Machine-learning estimates, not calculations

1. monoclinic ZrO2, O_Zr substitutional defect paired with substitutional Sr on the Zr site at nearest-neighbour distance: surrogate HSE06 (remark: shallow levels aren't counted) transition level above valence band (-2/-3) 3.66 eV
2. rhombohedral LaAlO3, substitutional Sb on the Al site adjacent to the V_O defect: ML-HSE06 (remark: shallow levels aren't counted) +4/+2 level, VBM-referenced 2.42 eV